Surrogate-model predictions

{"formula": "zinc blende GaAs", "sg": "F-43m", "case": "interstitial Cu (Cu_i) diffusion, neutral charge state", "xc": "ML-predicted DFT-r2SCAN", "migration barrier [eV]": 0.32}
{"formula": "Si2N2O", "sg": "Cmc21", "case": "Ti migration by the interstitial mechanism, orthorhombic, charge 0", "xc": "estimated DFT-r2SCAN", "migration barrier [eV]": 0.74}
{"formula": "c-In2O3", "case": "Cu_In–N_i pair", "xc": "ML-estimated DFT-HSE06", "binding energy (positive if they attract) (between neutral defects) [eV]": 3.01}
{"formula": "wurtzite AlN", "case": "Mn_Al–N_i pair", "xc": "ML-predicted DFT-HSE06", "remark": "shallow levels aren't counted", "transition level above valence band (+1/0) [eV]": 1.63}
{"formula": "Si-I", "case": "Ge_Si–P_Si pair", "xc": "ML-predicted DFT-HSE06", "binding energy (positive if they attract) (between neutral defects) [eV]": -0.01}
{"formula": "α-GaN", "case": "Ca_Ga–Na_i pair", "xc": "surrogate DFT-HSE06", "binding energy (positive if they attract) (Ca_Ga(-1) + Na_i(+1) → Ca_Ga–Na_i(0)) [eV]": 0.61}
{"formula": "hexagonal La2O3", "sg": "P-3m1", "case": "Ga_La–Zr_La pair", "xc": "surrogate DFT-HSE06", "binding energy (positive if they attract) (Fermi level at mid-gap) [eV]": 0.35}
{"formula": "alpha-quartz SiO2", "sg": "P3221", "case": "Sb on Si's site next to interstitial K", "xc": "ML-DFT-HSE06", "binding energy (positive if they attract) (Sb_Si(+1) + K_i(+1) → Sb_Si–K_i(+2)) [eV]": -0.99}
{"formula": "cubic BAs", "case": "Ge_B–Y_B pair", "xc": "ML-DFT-HSE06", "binding energy (positive if they attract) (Ge_B(+1) + Y_B(0) → Ge_B–Y_B(+1)) [eV]": -0.13}
{"formula": "zinc blende CdTe", "sg": "F-43m", "case": "C_Cd–Te_i pair", "xc": "ML-DFT-HSE06", "binding energy (positive if they attract) (Fermi level at the conduction band's bottom) [eV]": 1.14}
{"formula": "monoclinic HfZrO4", "sg": "Pc", "case": "Ba_Hf–Ga_Hf pair, long-range-ordered alloy", "xc": "ML-DFT-HSE06", "remark": "shallow levels aren't counted", "transition level above valence band (+1/0) [eV]": 0.62}
{"formula": "4H-SiC", "sg": "P63mc", "case": "Cl on C's site next to In on Si's site", "xc": "ML-estimated DFT-HSE06", "binding energy (positive if they attract) (Cl_C(+1) + In_Si(-1) → Cl_C–In_Si(0)) [eV]": 1.27}
{"formula": "rutile (TiO2)", "case": "Be_Ti–Be_Ti pair", "xc": "estimated DFT-HSE06", "binding energy (positive if they attract) (Be_Ti(0) + Be_Ti(0) → Be_Ti–Be_Ti(0)) [eV]": 1.03}
{"formula": "cubic diamond (C)", "case": "Te_C–F_i pair", "xc": "ML-DFT-HSE06", "binding energy (positive if they attract) (Te_C(+1) + F_i(-1) → Te_C–F_i(0)) [eV]": 1.67}
{"formula": "wurtzite ZnO", "sg": "P63mc", "case": "Sc_Zn–N_i pair", "xc": "surrogate DFT-HSE06", "remark": "shallow levels aren't counted", "transition level above valence band (+1/0) [eV]": 1.02}
{"formula": "CuAu-I ordered InGaAs2", "case": "C_As–Na_Ga pair, long-range-ordered alloy", "xc": "ML-predicted DFT-HSE06", "binding energy (positive if they attract) (Fermi level at the valence band's top) [eV]": 0.56}
{"formula": "Ga2O3", "sg": "C2/m", "case": "P migration by the interstitial mechanism, β-phase, charge -1", "xc": "ML-predicted DFT-r2SCAN", "migration barrier [eV]": 0.99}
{"formula": "cassiterite (SnO2)", "case": "Lu_Sn–Cl_i pair", "xc": "surrogate DFT-HSE06", "binding energy (positive if they attract) (between neutral defects) [eV]": 3.13}
{"formula": "monoclinic InGaZnO4", "sg": "P2/m", "case": "B_In–Zn_Ga pair, long-range-ordered alloy", "xc": "surrogate DFT-HSE06", "remark": "shallow levels aren't counted", "transition level above valence band (0/-1) [eV]": 0.87}
{"formula": "zircon (ZrSiO4)", "case": "C_Zr–P_O pair", "xc": "surrogate DFT-HSE06", "remark": "shallow levels aren't counted", "transition level above valence band (+1/-1) [eV]": 3.11}
{"formula": "sphalerite ZnTe", "case": "Cl_Te–S_Te pair", "xc": "estimated DFT-HSE06", "binding energy (positive if they attract) (Fermi level at mid-gap) [eV]": 0.18}
{"formula": "α-BeO", "case": "Mo_Be–W_Be pair", "xc": "estimated DFT-HSE06", "remark": "shallow levels aren't counted", "transition level above valence band (+3/+2) [eV]": 3.45}
{"formula": "α-quartz GeO2", "sg": "P3121", "case": "interstitial Ba (Ba_i) diffusion, 2+ charge state", "xc": "ML-predicted DFT-r2SCAN", "migration barrier [eV]": 0.4}
{"formula": "baddeleyite (ZrO2)", "case": "S_O–Ti_Zr pair", "xc": "ML-estimated DFT-HSE06", "binding energy (positive if they attract) (S_O(0) + Ti_Zr(-1) → S_O–Ti_Zr(-1)) [eV]": 0.59}